All results below come from a machine-learned surrogate that estimates what the named method would give; none is a calculation or measurement. Some random noise has been added.

As for the C interstitial at the Zr0.7La0.3O1.85/Si(100) interface (remark: an idealized interface; a learned potential made the glass), the interfacial dopant segregation energy with ML-r²SCAN comes out at -0.7 eV.
If you need the segregation energy (minimum dopant energy over interface sites minus its energy within the semiconductor) for an interstitial Cr atom at the interface that Si(111) forms with PdGe (remark: an idealized interface), ML-r²SCAN gives about -1.8 eV.
The ML-r²SCAN result for the dopant segregation energy (positive if the dopant prefers the semiconductor interior to every interface site) of the Te_Si substitutional defect in the interfacial region of Au2Ga (relaxed from COD 1510410)/Si(100) (remark: an idealized interface) is -2.2 eV.
With the ML-r²SCAN functional, the segregation energy per atom (most stable interface position minus a position inside the semiconductor) for a single Sn atom replacing Ge at the plane of contact between Mg and Ge(100) (remark: an idealized interface) works out to -0.2 eV.
Going by ML-r²SCAN, the interface segregation energy (referenced to the dopant inside the semiconductor, negative if the best interface site attracts it) for the Bi-on-Ge substitution at the La2O3/Ge(100) interface (remark: an idealized interface; a learned potential made the glass) should be -1.16 eV.
For the segregation energy (energy change on moving the dopant from inside the semiconductor to its most stable interface site) for an interstitial Na atom sitting between the Ta2Co film and the Si(111) surface (remark: an idealized interface), the ML-r²SCAN value is about -2.22 eV.
ML-r²SCAN puts the segregation energy (energy change on moving the dopant from inside the semiconductor to its most stable interface site) for the N_i defect where VGe2 meets Si(111) (remark: an idealized interface) at -1.5 eV.
In this work, the segregation energy (dopant energy at the best interface site minus that inside the semiconductor) for the Lu2O3/Ge(100) interface with one Cu atom in an interstitial position (remark: an idealized interface; a learned potential made the glass) at the ML-r²SCAN level is -1.0 eV.
Within the ML-r²SCAN approximation, the segregation energy (dopant energy at the best interface site minus that inside the semiconductor) for the YGe/Si(111) interface with one Hf atom in an interstitial position (remark: an idealized interface) takes the value -1.88 eV.
We consider As occupying one Si site located at the Si(100)/Rh2Ge (Co2Si type) boundary (remark: an idealized interface), for which the ML-r²SCAN segregation energy (dopant energy at the best interface site minus that inside the semiconductor) is -1.3 eV.
For an extra Zr atom between lattice sites at the Si(111) face beneath a layer of Sb (remark: an idealized interface), the ML-r²SCAN best-site segregation energy (interface minus semiconductor interior) is about -2.2 eV.
In the case of an interface between Au and Si(111) containing a single Fe interstitial (remark: an idealized interface), the solute segregation energy (energy with the dopant at its preferred interface site less that with it in the semiconductor) from ML-r²SCAN is -1.45 eV.
